* film of Rh(111) on Ta-ended ε-Fe2N-structured Ta2N(10−11): ML-r2SCAN+rVV10 interfacial separation 1.60 Å
* film of In(101) on zircon-structured YVO4(110): ML-r2SCAN+rVV10 interfacial separation 2.44 Å
* film of In(101) on rutile-structured SnO2(101): ML-r2SCAN+rVV10 interfacial separation 1.92 Å
* film of CoAl(110) on SiO2(101) (α-cristobalite type): ML-r2SCAN+rVV10 interfacial separation 2.44 Å
* film of Ce(001) on spinel-structured MgGa2O4(001): ML-r2SCAN+rVV10 interfacial separation 2.04 Å
* film of TiAl(101) on B-type pentoxide-structured Nb2O5(110): ML-r2SCAN+rVV10 interfacial separation 1.07 Å
* film of Sn(100) on ZrO2(111) (baddeleyite type): ML-r2SCAN+rVV10 interfacial separation 2.29 Å
* film of Cu(111) on Sr-ended cubic perovskite-structured SrMoO3(001): ML-r2SCAN+rVV10 interfacial separation 3.03 Å
* film of W(110) on rhenium diboride-structured ReB2(10−10): ML-r2SCAN+rVV10 interfacial separation 1.98 Å
* Ru(0001) on ZnO(10−10) (wurtzite structure): ML-r2SCAN+rVV10 interfacial separation 2.10 Å
* film of Pt3Sn(111) on rock salt-structured LiCl(001): ML-r2SCAN+rVV10 interfacial separation 3.03 Å
* film of CoAl(110) on scheelite-structured SrMoO4(112): ML-r2SCAN+rVV10 interfacial separation 1.30 Å
* film of In(101) on MnP-structured PtSi(210): ML-r2SCAN+rVV10 interfacial separation 1.89 Å
* film of CuAu(101) on Sn-ended orthorhombic perovskite-structured CaSnO3(010): ML-r2SCAN+rVV10 interfacial separation 1.96 Å
* film of Zr(0001) on rock salt-structured TiC(001): ML-r2SCAN+rVV10 interfacial separation 1.76 Å
* film of Pd(001) on matlockite-structured BiOCl(001): ML-r2SCAN+rVV10 interfacial separation 2.35 Å